Approximate values: calculated results with some random noise added.

With approximate DFT-HSE06, the (4+/3+) transition level below the conduction band for the Sc_Al-C_N associate in 2H-aluminum nitride (remark: C_N–Sc_Al(+4) may not be converged) is 5.1 eV.
If approximate DFT-HSE06 is used for an Ag_Zn center in wurtzite zinc oxide (P63mc), the resulting (+/0) donor level below the conduction band is 2.01 eV.
When the Si_Hf-Mg_Hf associate in HZO (Pc, alloy with ordered site occupancy) (remark: the host may rearrange around Mg_Hf–Si_Hf(0)) is treated with approximate DFT-HSE06, the (0/2-) transition level below the conduction band is about 4.05 eV.
Based on approximate DFT-HSE06, the (0/-) acceptor level below the conduction band for Nb on W's site next to P on Se's site in 2H-WSe2 (P63/mmc) is estimated at about 1.37 eV.
Q: What is the approximate DFT-HSE06 (0/2-) transition level below the conduction band for the H_i-F_O associate in alpha-quartz silica (P3221)? A: about 0.50 eV.
Approximate DFT-HSE06 predicts the (-/2-) double acceptor level below the conduction band for Cl on S's site next to a vacancy of W in 2H-WS2 (P63/mmc) to be 0.8 eV.
With approximate DFT-HSE06, the (0/-) acceptor level below the conduction band for the H_i-V_Mg associate in B1 magnesium oxide is 5.77 eV.
For the O_As-Ga_As associate in cubic gallium arsenide, the approximate DFT-HSE06 (0/-) acceptor level below the conduction band is about 1.4 eV.
In this work, the (0/2-) transition level below the conduction band for the H_i-Ti_Hf associate in HZO (Pc, alloy with ordered site occupancy) at the approximate DFT-HSE06 level is about 0.71 eV.
Approximate DFT-HSE06 puts the (+/0) donor level below the conduction band for the Mo_In-Mg_In associate in c-indium oxide (remark: at or just beyond a band edge in HSE06) at -0.3 eV.
The approximate DFT-HSE06 prediction for the (+/0) donor level below the conduction band of the V_O-Cl_O associate in monoclinic zirconia (P21/c) is about 0.52 eV.
The short answer is that the approximate DFT-HSE06 (-/3-) transition level below the conduction band for the V_Cd-Na_Cd associate in zinc blende cadmium telluride is about 0.65 eV.
Approximate DFT-HSE06 puts the (0/-) acceptor level below the conduction band for Al on Ge's site in alpha-quartz GeO2 (P3121) at 4.70 eV.
The approximate DFT-HSE06 number for the (0/-) acceptor level below the conduction band of the Sc_Mg-Na_Mg associate in rock salt magnesium oxide (remark: at or just beyond a band edge in HSE06) is 0.13 eV.
Going by approximate DFT-HSE06, the (0/-) acceptor level below the conduction band for C on O's site next to interstitial Cu in α-Al2O3 (R-3c) (remark: a level of C_O–Cu_i may be missing) should be 3.9 eV.
The approximate DFT-HSE06 value of the (+/0) donor level below the conduction band for the Si_Hf-La_Zr associate in HZO (Pc, alloy with ordered site occupancy) (remark: the host may rearrange around La_Zr–Si_Hf(+1)) is about 4.55 eV.
